Estimates from a network trained on simulations (not first-principles results):

HgIrF6 (P-1) (evaluated at temperature T = 300 K) was studied in ML-r2SCAN, where its median lifetime of heat-carrying phonons equals 4.4 ps.

Within ML-r2SCAN+U, SmCrO3 (Pnma) (evaluated at temperature T = 300 K) is found to have a median lifetime of heat-carrying phonons of 25.8 ps.

Within ML-r2SCAN+rVV10, Ag2BaSnS4 (I-42m) (evaluated at temperature T = 300 K) is found to have a median lifetime of heat-carrying phonons of 6.0 ps.

Within ML-r2SCAN, Eu2HClF2 (P-1) (evaluated at temperature T = 300 K) is found to have a median lifetime of heat-carrying phonons of 10.6 ps.

Cu2CoAsS4 (I-42m) (evaluated at temperature T = 300 K) was studied in ML-r2SCAN, where its median lifetime of heat-carrying phonons equals 29.9 ps.

Ca3PbSe3S (Pm-3m) (evaluated at temperature T = 300 K) was studied in ML-r2SCAN, where its median lifetime of heat-carrying phonons equals 5.9 ps.

NaMn(CO3)(OH) (Pmn21) (evaluated at temperature T = 300 K) was studied in ML-r2SCAN, where its median lifetime of heat-carrying phonons equals 2.77 ps.

MgB2O4 (Imma) (at 300 K) was studied in ML-r2SCAN, where its median lifetime of heat-carrying phonons equals 9.0 ps.

Ag2CdSnSe2S2 (Fmm2) (at 300 K) was studied in ML-r2SCAN, where its median lifetime of heat-carrying phonons equals 3.06 ps.

CaMgNiF6 (P-31c) (evaluated at temperature T = 300 K) was studied in ML-r2SCAN+U, where its median lifetime of heat-carrying phonons equals 7.9 ps.

Mg5BaS6 (P21) (evaluated at temperature T = 300 K) was studied in ML-r2SCAN, where its median lifetime of heat-carrying phonons equals 6.6 ps.

Within ML-r2SCAN+rVV10, PdGeS3 (C2/m) (at 300 K) is found to have a median lifetime of heat-carrying phonons of 18.9 ps.

Within ML-r2SCAN+rVV10, TlUH2Cl8 (P-1) (evaluated at temperature T = 300 K) is found to have a median lifetime of heat-carrying phonons of 4.2 ps.

Within ML-r2SCAN+U, La2MgMnO6 (Cm) (at 300 K) is found to have a median lifetime of heat-carrying phonons of 5.7 ps.

Within ML-r2SCAN+rVV10, SrBrI (P4/nmm) (at 300 K) is found to have a median lifetime of heat-carrying phonons of 4.8 ps.

Within ML-r2SCAN, KDyS2 (R-3m) (evaluated at temperature T = 300 K) is found to have a median lifetime of heat-carrying phonons of 11.6 ps.

Within ML-r2SCAN, Ra2BrClF2 (P4mm) (evaluated at temperature T = 300 K) is found to have a median lifetime of heat-carrying phonons of 11.3 ps.

MnHfF6 (R-3) (evaluated at temperature T = 300 K) was studied in ML-r2SCAN+U, where its median lifetime of heat-carrying phonons equals 2.29 ps.

YSc3S6 (P21/m) (evaluated at temperature T = 300 K) was studied in ML-r2SCAN+rVV10, where its median lifetime of heat-carrying phonons equals 6.4 ps.

Mg3GeS4 (P2/c) (evaluated at temperature T = 300 K) was studied in ML-r2SCAN, where its median lifetime of heat-carrying phonons equals 3.33 ps.

RbCa2CuSe4 (R-3) (at 300 K) was studied in ML-r2SCAN+rVV10, where its median lifetime of heat-carrying phonons equals 7.9 ps.

Within ML-r2SCAN+U, Gd3MnO7 (P212121) (evaluated at temperature T = 300 K) is found to have a median lifetime of heat-carrying phonons of 13.0 ps.

Within ML-r2SCAN+U, Sc5Mo2O12 (Pmn21) (evaluated at temperature T = 300 K) is found to have a median lifetime of heat-carrying phonons of 7.2 ps.

Within ML-r2SCAN+rVV10, AgGa3As2Te2 (P-4m2) (evaluated at temperature T = 300 K) is found to have a median lifetime of heat-carrying phonons of 9.7 ps.